Task: estimate the ML-r²SCAN result for ScCoIrAl (space group No. 216).
Answer: density of electronic states at εF 0.186 per eV per atom

Task: estimate the ML-r2SCAN+rVV10 result for Sr₄GeSeBr₂ (space group No. 10).
Answer: density of electronic states at εF 0.0376 per eV per atom

Q: What does ML-r²SCAN give for CaMg2Al (space group Cmcm)?
A: The density of electronic states at εF is 0.437 per eV per atom.

Task: estimate the ML-r²SCAN result for TiMnAg₂Pt₂Sb₂ (space group No. 115).
Answer: density of electronic states at εF 0.300 per eV per atom

Task: estimate the ML-r²SCAN result for Zn₂Ni₅Pt₅ (space group No. 189).
Answer: density of electronic states at εF 0.78 per eV per atom

Q: What does ML-r²SCAN give for CaLaFe₂Ir₄Au₅ (space group No. 99)?
A: The density of electronic states at εF is 0.469 per eV per atom.

Q: What does ML-r²SCAN give for Au6Mg5 (space group Immm)?
A: The density of electronic states at εF is 0.272 per eV per atom.

Task: estimate the ML-r²SCAN result for Cr2TiPd4 (space group Cm).
Answer: density of electronic states at εF 0.635 per eV per atom

Q: What does ML-r²SCAN give for La₃NiRh₆Pt₂ (space group No. 166)?
A: The density of electronic states at εF is 0.598 per eV per atom.

Q: What does ML-r²SCAN give for Pd₅InZn₆ (space group No. 65)?
A: The density of electronic states at εF is 0.297 per eV per atom.

Task: estimate the ML-r²SCAN result for Y3Zn5 (space group Fdd2).
Answer: density of electronic states at εF 0.684 per eV per atom

Task: estimate the ML-r²SCAN result for Ba₂Cu (space group No. 61).
Answer: density of electronic states at εF 0.83 per eV per atom

Task: estimate the ML-r²SCAN result for Ba₂Pt₂Ni (space group No. 71).
Answer: density of electronic states at εF 0.388 per eV per atom

Q: What does ML-r²SCAN give for Y16V3Sn2P6Se9 (space group P63mc)?
A: The density of electronic states at εF is 0.251 per eV per atom.

Task: estimate the ML-r²SCAN result for Sc₂InCu₂Au₂Al (space group No. 115).
Answer: density of electronic states at εF 0.371 per eV per atom

Task: estimate the ML-r²SCAN result for Ca₁₀La₅Al₅O₁₂ (space group No. 22).
Answer: density of electronic states at εF 0.139 per eV per atom

Task: estimate the ML-r²SCAN result for Zr₅Ru₆Mg (space group No. 71).
Answer: density of electronic states at εF 0.362 per eV per atom

Q: What does ML-r²SCAN give for LuLaSi₂ (space group No. 26)?
A: The density of electronic states at εF is 0.538 per eV per atom.

Q: What does ML-r²SCAN give for CaPt₅As (space group No. 123)?
A: The density of electronic states at εF is 0.312 per eV per atom.

Q: What does ML-r²SCAN give for Y₁₁Pt₁₀ (space group No. 139)?
A: The density of electronic states at εF is 0.559 per eV per atom.

Q: What does ML-r²SCAN give for Y₆TiGaCu₇ (space group No. 191)?
A: The density of electronic states at εF is 0.676 per eV per atom.

Task: estimate the ML-r²SCAN result for Nb₆C (space group No. 2).
Answer: density of electronic states at εF 0.81 per eV per atom

Q: What does ML-r²SCAN give for Ba₂Ir₉Al₁₆ (space group No. 71)?
A: The density of electronic states at εF is 0.330 per eV per atom.

Q: What does ML-r²SCAN give for SrCaCu6Au4 (space group P6/mmm)?
A: The density of electronic states at εF is 0.319 per eV per atom.

Task: estimate the ML-r²SCAN result for CeIrCuGe (space group P4332).
Answer: density of electronic states at εF 0.75 per eV per atom

Q: What does ML-r²SCAN give for Zr₂Ni₃Ru₃ (space group No. 47)?
A: The density of electronic states at εF is 0.90 per eV per atom.

Task: estimate the ML-r²SCAN result for Y₆Ir₅Cu (space group No. 71).
Answer: density of electronic states at εF 0.428 per eV per atom

Task: estimate the ML-r²SCAN result for Y3Zn2Rh4 (space group Pccn).
Answer: density of electronic states at εF 0.455 per eV per atom

Task: estimate the ML-r²SCAN result for Ti₄VGe₃ (space group No. 182).
Answer: density of electronic states at εF 0.601 per eV per atom

Task: estimate the ML-r²SCAN result for Sc₆Al₃FeRe₄Ru (space group No. 123).
Answer: density of electronic states at εF 0.573 per eV per atom

Task: estimate the ML-r²SCAN result for ordered Ti₀.₅Hf₂.₅Ru₂ (space group No. 123).
Answer: density of electronic states at εF 0.377 per eV per atom

Q: What does ML-r2SCAN+rVV10 give for La4Rh3Si8 (space group P-4m2)?
A: The density of electronic states at εF is 0.516 per eV per atom.